{"formula": "Bi2Cu3O6", "sg": "R-3m", "xc": "ML-r2SCAN+U", "vibrational contribution to the free energy at 298 K [meV/atom]": 15}
{"formula": "MgCa2Te3", "sg": "P-3m1", "xc": "ML-r2SCAN+rVV10", "vibrational contribution to the free energy at 298 K [meV/atom]": -43}
{"formula": "Ag3Sb3MnS8", "sg": "R-3m", "xc": "ML-r2SCAN+rVV10", "vibrational contribution to the free energy at 298 K [meV/atom]": -38}
{"formula": "Gd2In4P6O21", "sg": "R3m", "xc": "ML-r²SCAN", "vibrational contribution to the free energy at 298 K [meV/atom]": 54}
{"formula": "BaAcGaO4", "sg": "P212121", "xc": "ML-r²SCAN", "vibrational contribution to the free energy at 298 K [meV/atom]": 9}
{"formula": "BaInGeF", "sg": "P4/nmm", "xc": "ML-r2SCAN+rVV10", "vibrational contribution to the free energy at 298 K [meV/atom]": -41}
{"formula": "ScZn11Si", "sg": "C2/m", "xc": "ML-r²SCAN", "vibrational contribution to the free energy at 298 K [meV/atom]": -31}
{"formula": "TlHg2S3", "sg": "P21/m", "xc": "ML-r²SCAN", "vibrational contribution to the free energy at 298 K [meV/atom]": -60}